We used a machine-learned model to estimate what the named method would give for every value below; these are not calculations or measurements. Some random noise has been added.

Modelling germanium containing interstitial H attached to the B2V complex (remark: all defects neutral) with ML-predicted HSE06, one finds that the stepwise interstitial binding energy is 3.1 eV.
Going by ML-predicted HSE06, the binding energy (cost of moving the two defects far apart, all species neutral) for SiGe with F on the Si sublattice sitting right next to the Mn_i defect should be about 2.6 eV.
Note on germanium containing the La-on-Ge substitution and the Na_Ge substitutional defect as nearest neighbours: pairing energy (isolated neutral defects minus neutral pair, positive if bound) with ML-predicted HSE06 is 2.9 eV.
This section concerns SiGe, ordered as zinc blende (the real alloy is random) containing Re substituting for Ge and the Fe_i defect as nearest neighbours, whose pair binding strength (energy by which the neutral pair lies below its separate neutral constituents) in ML-predicted HSE06 is 1.98 eV.
The ML-predicted HSE06 prediction for the neutral complex binding energy of an extra S atom between lattice sites and interstitial Zn side by side in Ge (Fd-3m) is 1.06 eV.
At the ML-predicted HSE06 level, the association energy (energy released on pairing, with all species neutral) for substitutional Zr on the Si site as a nearest neighbour of the La_Ge substitutional defect in SiGe, ordered as zinc blende (the real alloy is random) is 2.8 eV.
Checked the ML-predicted HSE06 defect-pair binding energy for the nearest-neighbour pair of the B_Si substitutional defect and Re on the Ge sublattice in SiGe, ordered as zinc blende (the real alloy is random) (remark: all defects neutral) and got about 0.05 eV.
System: a vacancy whose nearest neighbours include one S and three Mg in Si (Fd-3m) (remark: all defects neutral); functional: ML-predicted HSE06; overall binding energy: about 6.8 eV.
Modelling Mn at an interstitial site trapped by the vacancy-dopant cluster GaV in Si (remark: all defects neutral) with ML-predicted HSE06, one finds that the interstitial-to-cluster binding energy is 3.0 eV.
Density functional theory with ML-predicted HSE06 puts the complex binding energy (sum of the two neutral formation energies minus that of the neutral pair) for the 1NN complex of a single Al interstitial with substitutional Be on the Ge site in SiGe at 2.2 eV.
Here the binding energy (drop in energy from two distant neutral defects to one neutral pair) for Fe substituting for Ge next to the Zr_Si substitutional defect in SiGe (F-43m) is given by ML-predicted HSE06 as about 1.5 eV.
If you need the binding energy for the Na_i defect directly beside F at a site normally held by Ge in SiGe (remark: all defects neutral), ML-predicted HSE06 gives 1.83 eV.
Evaluating the pair binding energy (energy of the isolated neutral defects minus that of the neutral pair) for the Cd-on-Ge substitution in the first coordination shell of H at an interstitial site in germanium with ML-predicted HSE06 gives 1.71 eV.
